# A fitted model's guesses for known or invented materials (not first-principles results)

At the ML-r²SCAN level, a HfNi₂Si₂ contact to InGaP₂(110) shows an interface energy of 0.96 J/m².

At the ML-r²SCAN level, an YGa contact to InGaP₂(001) shows an interface energy of -0.90 J/m².

At the ML-r²SCAN level, a Ni contact to Si(110) shows an interface energy of -1.51 J/m².

At the ML-r²SCAN level, an Y₅Si₃ contact to H-terminated diamond(110) shows an interface energy of 0.34 J/m².